This document contains no calculations or measurements, only machine-learned estimates of what each named method would give. Some random noise has been added.

For the complex formed when a single oxygen interstitial joins a vacancy whose nearest neighbours include one Ga in germanium (Ge), the capture energy (drop in energy on adding one neutral interstitial to the neutral cluster) expected from ML-hybrid DFT (HSE06) is about 2.31 eV.
Note on a substitutional Co dopant next to Pt at an interstitial site in diamond-cubic Ge: binding energy (positive if they attract) (between neutral defects) with ML-hybrid DFT (HSE06) is 1.6 eV.
The ML-hybrid DFT (HSE06) data give the binding energy (positive if they attract) (between neutral defects) for a defect pair of silicon-site sulfur and germanium-site antimony in zinc-blende SiGe (F-43m, ordered alloy phase) as 0.89 eV.
The entry for a defect pair of germanium-site phosphorus and silicon-site tin in zincblende Si0.5Ge0.5 (an ordered alloy) records the ML-hybrid DFT (HSE06) Eb (positive means attraction) for neutral pair from neutral constituents as about 0.56 eV.
Note that the ML-hybrid DFT (HSE06) binding energy (positive if they attract) (between neutral defects) for the Al(i)–Zn(i) pair in silicon is 1.0 eV.
Density functional theory with ML-hybrid DFT (HSE06) puts the overall cluster binding energy (all species neutral, positive when more stable than the fully separated parts) for a vacancy decorated with one P and two Zn on adjacent substitutional sites in diamond-cubic Ge at about 3.64 eV.
Next is Co on Ge's site next to Pd on Si's site in zinc-blende SiGe (F-43m, an ordered alloy), where ML-hybrid DFT (HSE06) puts the complex binding energy (neutral pair from neutral constituents, > 0 is attractive) at about 0.6 eV.
Within ML-hybrid DFT (HSE06), the binding energy (positive if they attract) (between neutral defects) for a nearest-neighbor Hf_{Si}–Hf_{i} pair in zinc blende Si0.5Ge0.5 (ordered alloy phase) comes to 1.66 eV.
Within the ML-hybrid DFT (HSE06) approximation, the trap binding energy (last interstitial only, all species neutral, positive if trapped) for the defect in diamond cubic elemental silicon (#227) made by adding an extra platinum atom between lattice sites to the BV cluster takes the value about 5.3 eV.
When interstitial H next to interstitial W in diamond cubic Si (Fd-3m) is treated with ML-hybrid DFT (HSE06), the pairing energy (neutral pair from neutral constituents, positive means attraction) is about 1.5 eV.
ML-hybrid DFT (HSE06) puts the binding energy of the complex (energy released on pairing) for neutral defects for substitutional La neighboring O at an interstitial site in diamond-cubic germanium at 1.1 eV.
System: Mg on Ge's site next to interstitial Sc in zinc-blende SiGe (F-43m, an ordered alloy); functional: ML-hybrid DFT (HSE06); association energy (isolated defects minus complex) for neutral defects: 2.9 eV.
In the case of the complex formed when one tantalum atom in an interstitial position joins a cluster of four Mg substituted next to a vacancy in Ge (germanium), the capture energy (drop in energy on adding one neutral interstitial to the neutral cluster) from ML-hybrid DFT (HSE06) is about 2.4 eV.
Based on ML-hybrid DFT (HSE06), the interstitial-to-cluster binding energy for the complex formed when the niobium interstitial joins a vacancy with two Mg on neighbouring lattice sites in Ge (remark: all defects neutral) is estimated at 2.0 eV.
Question: For the W–Ag complex (W_Si–Ag_i) in Si (silicon), what is the pairing energy (neutral pair from neutral constituents, isolated defects minus complex) in ML-hybrid DFT (HSE06)? Answer: 3.54 eV.
ML-hybrid DFT (HSE06) | the barium-hydrogen pair (Ba$_{Si}$–H$_{Ge}$) in zinc blende Si$_{0.5}$Ge$_{0.5}$ (alloy with ordered site occupancy) | pairing energy (neutral defects, positive means attraction) | 3.43 eV
For a system consisting of the Se_Ge–Ni_i center in diamond-cubic Ge, the ML-hybrid DFT (HSE06) binding energy (positive if they attract) (between neutral defects) is 0.62 eV.
